# Values estimated by a neural network for known or invented materials (not simulated directly)

C10H6O2S2 (space group P21/c, No. 14), (011) slab | ML-r2SCAN+rVV10 | ionization potential 5.43 eV
ZnDy2Se4 (space group Pnma), (230) surface | ML-r2SCAN meta-GGA (remark: 4f levels left out) | ionization potential 5.93 eV
Cu1 Ga1 Te4 Zn2 (space group I-42m, No. 121), (102) slab | ML-r2SCAN+rVV10 | ionization potential 5.04 eV
Ba3 Ge2 Li4 N6 (space group C2/m, No. 12), (100) slab | ML-r2SCAN+rVV10 | ionization potential 2.12 eV
Ga1 Na1 Se4 Si1 (space group Pna21, No. 33), (010) slab | ML-r2SCAN meta-GGA | ionization potential 5.77 eV
Cu1 Fe1 O6 Sc2 (space group Pbam, No. 55), (120) slab | ML-r2SCAN+U+rVV10 | ionization potential 6.26 eV
Be1 Cd1 Cs1 F3 H2 (space group P21, No. 4), (001) slab | ML-r2SCAN meta-GGA | ionization potential 5.57 eV
barium dibromide (space group Fm-3m, No. 225), (110) slab | ML-r2SCAN meta-GGA | ionization potential 6.53 eV
Ge1 Te4 Zr1 (space group Cmc21, No. 36), (010) slab | ML-r2SCAN meta-GGA | ionization potential 4.78 eV
alpha-dilithium oxide, (111) slab | ML-r2SCAN+rVV10 | ionization potential 4.14 eV
CsHg2NbO4 (space group I4/mcm), (213) surface | ML-r2SCAN meta-GGA | ionization potential 5.53 eV
Mg1 Sn1 Te2 (space group P63mc, No. 186), (11-20) slab | ML-r2SCAN+rVV10 | ionization potential 4.95 eV
Ba1 Ca1 S2 (space group Cmcm, No. 63), (110) slab | ML-r2SCAN+rVV10 | ionization potential 4.47 eV
Bi1 K3 P2 S8 (space group P212121, No. 19), (001) slab | ML-r2SCAN+rVV10 | ionization potential 5.13 eV
Bi2 Pb2 S5 (space group P-3m1, No. 164), (10-12) slab | ML-r2SCAN meta-GGA | ionization potential 5.17 eV
Rb2 Se5 Th2 (space group Cmcm, No. 63), (131) slab | ML-r2SCAN+rVV10 | ionization potential 4.82 eV
C1 Mg1 N2 Si2 (space group I-4m2, No. 119), (001) slab | ML-r2SCAN+rVV10 | ionization potential 3.29 eV
germanium monoarsenide (space group C2/c, No. 15), (110) slab | ML-r2SCAN+rVV10 | ionization potential 5.25 eV
Cs4Zn3F10 (space group Cmce), (111) surface | ML-r2SCAN meta-GGA | ionization potential 6.04 eV
Na2CaV4O12 (space group P4/nbm), (110) surface | ML-r2SCAN meta-GGA | ionization potential 6.99 eV
Be2 Ge5 N8 (space group P-42m, No. 111), (101) slab | ML-r2SCAN meta-GGA | ionization potential 5.94 eV
BeAl2Ge2O8 (space group I41/acd), (110) surface | ML-r2SCAN meta-GGA | ionization potential 7.32 eV
ClTeBr2 (space group P-1), (001) surface | ML-r2SCAN+rVV10 | ionization potential 6.84 eV
Al1 Cs1 S3 (space group P21/c, No. 14), (110) slab | ML-r2SCAN meta-GGA | ionization potential 4.49 eV